Calculated results with some random noise added

With approximate r2SCAN, we obtain for Cl in interstitial configuration in charge state -1 in TiO2 [P42/mnm] (rutile) (remark: r2SCAN's barrier changed by +0.42 eV from the smaller supercell to the larger, so it may not be converged in the cell's size; In r2SCAN another form that isn't compact lies up to 0.5 eV below the one that the barrier counts from) a migration energy (in all three dimensions) of 1.45 eV.

Calculations on mobile interstitial Ga [+1] in HfSiO4 [I41/amd] (zircon-type) with approximate r2SCAN yield a migration barrier (along [0 0 1]) of 0.19 eV.

Calculations on He_int with charge 0 in InGaAs2 [P-4m2] (ordered zinc-blende) with approximate HSE06 yield a migration barrier (within the (0 0 1) plane) of 0.43 eV.

With approximate HSE06, we obtain for interstitial vanadium diffusion in tetragonal strontium titanate (SrTiO3) [#140] (tetragonal, +5 charge state) a barrier to long-range migration in three dimensions of 2.37 eV.

Calculations on the Zn interstitial carrying total charge 0 in Al2O3 (θ-phase) with approximate r2SCAN yield a migration barrier (along [0 1 0]) of 0.66 eV.

With approximate HSE06, we obtain for Fe atom at an interstitial site in charge state +3 in YF3 [Pnma] (orthorhombic, unpaired electrons: 5) a rate-limiting migration barrier (along [0 1 0]) of 2 eV.

Calculations on Sc(Y) diffusing via V(Y), q = -3 in Y2O3 [Ia-3] (bixbyite) with approximate r2SCAN yield a migration barrier (in all three dimensions) of 2.78 eV.

Calculations on Al(Ga) diffusing via V(Ga) in charge state -3 in zinc-blende GaP with approximate r2SCAN yield a migration enthalpy (in all three dimensions) of 2.18 eV.

Calculations on interstitial Ag in charge state +1 in Si [Fd-3m] (diamond-cubic) with approximate r2SCAN yield an energy barrier for diffusion (excluding formation) (in all three dimensions) of 0.25 eV.

Calculations on interstitial Cu, q = +1 in garnet Y3Al5O12 with approximate HSE06 yield a migration energy (in all three dimensions) of 0.17 eV.

Calculations on the +2 state of Sn on interstitial sites in wurtzite GaN with approximate r2SCAN yield an activation energy for migration (within the (0 0 1) plane) of 1.67 eV.

Calculations on mobile interstitial Mo in the +2 charge state in wurtzite AlN (unpaired electrons: 2) with approximate r2SCAN yield a rate-limiting migration barrier (within the (0 0 1) plane) of 2.27 eV.

Calculations on N atom at an interstitial site with charge +1 in Ga2O3 [C2/m] (β-phase, unpaired electrons: 2) with approximate r2SCAN (remark: If the spin changes on the way, to 0 unpaired electrons, the barrier in r2SCAN could be as low as 1.16 eV, or lower if opposite spins part; If the spin changes on the way, to 0 unpaired electrons, the barrier in HSE06 could be as low as 1.17 eV, or lower if opposite spins part; In r2SCAN, in the smaller cell, this record's own spin lies at only 1.11 eV at the highest saddle of the path with 0 unpaired electrons) yield a hopping barrier for long-range diffusion (along [0 1 0]) of 2.12 eV.

With approximate r2SCAN, we obtain for migration of interstitial Zr in HfO2 [Pca21] (polar orthorhombic, charge +2, unpaired electrons: 2) (remark: The search reached its limit of time before it had tried every likely hop, so a lower path is likelier than usual; r2SCAN's barrier changed by +0.51 eV from the smaller supercell to the larger, so it may not be converged in the cell's size; If the spin changes on the way, to 0 unpaired electrons, the barrier in r2SCAN could be as low as 2.00 eV; If the spin changes on the way, to 0 unpaired electrons, the barrier in HSE06 could be as low as 2.05 eV) a migration enthalpy (within the (0 1 0) plane) of 2.6 eV.

With approximate r2SCAN, we obtain for interstitial Al carrying total charge +3 in ZrO2 [P21/c] (monoclinic) a migration barrier (within the (1 0 0) plane) of 2.44 eV.

With approximate HSE06, we obtain for vacancy-mediated Ga diffusion in In2O3 [Ia-3] (bixbyite, on In's site, paired with a vacancy of In, charge -3) a diffusion barrier (in all three dimensions) of 1.23 eV.